Values estimated by a neural network for real and hypothetical materials

formula & symmetry & system & functional & remark & result \\
\hline
monoclinic KGdP$_2$O$_7$·2H$_2$O & P2$_1$/c, #14 & - & ML-HSE & - & ε$_{inf}$ 2.5 \\
R-3m PdCoO2(0001) on I4/mcm CsN3(110) & - & - & ML-r²SCAN+rVV10 with HSE06 band edges & this method failed a lab check & Schottky barrier to the conduction band 2.5 eV \\
Pb$_3$Sr/ZrO$_2$ interface & - & - & ML-r²SCAN & a learned potential made the glass; this method failed a lab check & effective work function 3.6 eV \\
BaMo/ZrO$_2$ interface & - & - & ML-r²SCAN & a learned potential made the glass; this method failed a lab check & effective work function 3.6 eV \\
monoclinic ordered Ba$_{0.5}$Sr$_{0.5}$HF$_3$ & C2/c, #15 & - & ML-HSE & - & estimated VBM–CBM gap 9.4 eV \\
rhombohedral ErNaS$_2$ & R-3m, #166 & Ge substituting for Er & ML-DD-RSH-CAM & further charges may be stable; 4f levels left out & ε(−1/0) − E$_v$ 2.3 eV \\
monoclinic ordered ScSe$_{0.25}$Te$_{0.75}$ & P2/c, #13 & - & ML-r²SCAN+rVV10 & - & incompressibility 71 GPa \\
cubic Ir$_2$Mo$_3$O$_{12}$ & Ia-3d, #230 & - & ML-r²SCAN+U and HSE06 & - & static relative permittivity 7 \\